Surrogate-model predictions

{"compound": "bromellite (beryllium oxide)", "system": "Be vacancy adjacent to a Cu interstitial defect", "method": "estimated HSE", "remark": "shallow levels aren't counted", "(0/-1) CTL below the CBM [eV]": 5.21}
{"compound": "zinc-blende SiGe", "space_group": "F-43m", "system": "interstitial H next to interstitial Li, an ordered alloy", "method": "estimated HSE", "remark": "shallow levels aren't counted", "(+2/0) CTL below the CBM [eV]": 1.1}
{"compound": "baddeleyite (zirconia)", "system": "In substitutional on Zr adjacent to a Sr substitutional on Zr", "method": "surrogate HSE", "remark": "shallow levels aren't counted", "(0/-1) CTL below the CBM [eV]": 4.47}
{"compound": "HfSiO4", "space_group": "I41/amd", "system": "Ag on Hf's site next to Mg on Hf's site", "method": "ML-estimated HSE", "remark": "shallow levels aren't counted", "(-1/-2) CTL below the CBM [eV]": 5.93}
{"compound": "h-boron nitride", "space_group": "P6₃/mmc", "system": "Si substitutional on B adjacent to the N self-interstitial", "method": "ML-estimated HSE", "remark": "shallow levels aren't counted", "(0/-1) CTL below the CBM [eV]": 2.06}
{"compound": "alpha-alumina", "space_group": "R3̄c", "system": "Na substitutional on Al adjacent to a Co interstitial defect", "method": "ML-predicted HSE", "remark": "shallow levels aren't counted", "(+3/+2) CTL below the CBM [eV]": 7.84}
{"compound": "diamond cubic silicon", "system": "Na interstitial defect adjacent to the Si self-interstitial", "method": "estimated HSE", "remark": "shallow levels aren't counted", "(0/-1) CTL below the CBM [eV]": 0.21}
{"compound": "wurtzite GaN", "space_group": "P63mc", "system": "In on Ga's site next to interstitial Mn", "method": "surrogate HSE", "remark": "shallow levels aren't counted", "(+1/0) CTL below the CBM [eV]": 0.89}
{"compound": "2H-tungsten disulfide", "space_group": "P6₃/mmc", "system": "Ba substitutional on W adjacent to a Hf substitutional on W", "method": "estimated HSE", "remark": "shallow levels aren't counted", "(-2/-3) CTL below the CBM [eV]": 0.16}
{"compound": "low quartz (silica)", "system": "C substitutional on O adjacent to a N interstitial defect", "method": "estimated HSE", "remark": "shallow levels aren't counted", "(+3/+2) CTL below the CBM [eV]": 7.28}
{"compound": "monoclinic HfO2", "space_group": "P21/c", "system": "O on Hf's site next to interstitial Cu", "method": "estimated HSE", "remark": "shallow levels aren't counted", "(+2/+1) CTL below the CBM [eV]": 3.57}
{"compound": "HZO", "space_group": "Pc", "system": "Mg substitutional on Zr adjacent to a W substitutional on Hf, long-range-ordered alloy", "method": "surrogate HSE", "remark": "shallow levels aren't counted", "(-2/-3) CTL below the CBM [eV]": 0.58}
{"compound": "hexagonal germanium dioxide", "system": "N substitutional on O adjacent to a W substitutional on Ge", "method": "ML-HSE", "remark": "shallow levels aren't counted", "(0/-1) CTL below the CBM [eV]": 0.81}
{"compound": "diamond-cubic germanium", "system": "S substitutional adjacent to a Ni interstitial defect", "method": "ML-predicted HSE", "remark": "shallow levels aren't counted", "(+1/0) CTL below the CBM [eV]": 0.5}
{"compound": "wurtzite AlN", "space_group": "P63mc", "system": "Fe on Al's site next to Hf on Al's site", "method": "surrogate HSE", "remark": "shallow levels aren't counted", "(0/-1) CTL below the CBM [eV]": 0.49}
{"compound": "disilicon dinitride oxide", "space_group": "Cmc2₁", "system": "Ta substitutional on Si adjacent to a Na interstitial defect", "method": "ML-HSE", "remark": "shallow levels aren't counted", "(+2/+1) CTL below the CBM [eV]": 3.2}